Learned estimates of DFT results for materials that may not exist

## orthorhombic La2CoSb (010) (Cmcm)
ML-r2SCAN results
surface energy σ: 0.52 J/m²

## Cs4ICl (R-3m), (0001) surface
ML-r2SCAN results
surface energy σ: 0.08 J/m²